* Sc₂V₃W in No. 8: ML-r²SCAN abs. cross section per particle volume (small sphere in water, 700–1350 nm) 4.33 μm²/μm³
* FeHf₂Sn₆ in No. 65: ML-r²SCAN abs. cross section per particle volume (small sphere in water, 700–1350 nm) 3.85 μm²/μm³
* LaIr9Si4 in I4/mcm: ML-r²SCAN abs. cross section per particle volume (small sphere in water, 700–1350 nm) 4.28 μm²/μm³
* Ta7Cr in R-3m: ML-r²SCAN abs. cross section per particle volume (small sphere in water, 700–1350 nm) 5.08 μm²/μm³
* AgLa₂Pd₉ in No. 123: ML-r²SCAN abs. cross section per particle volume (small sphere in water, 700–1350 nm) 6.48 μm²/μm³
* Al₂Ba₃PtSn₃ in No. 13: ML-r²SCAN abs. cross section per particle volume (small sphere in water, 700–1350 nm) 5.06 μm²/μm³
* GeHf₄O in No. 12: ML-r²SCAN abs. cross section per particle volume (small sphere in water, 700–1350 nm) 5.13 μm²/μm³
* Ti2CoGa2 in C2/m: ML-r²SCAN abs. cross section per particle volume (small sphere in water, 700–1350 nm) 4.65 μm²/μm³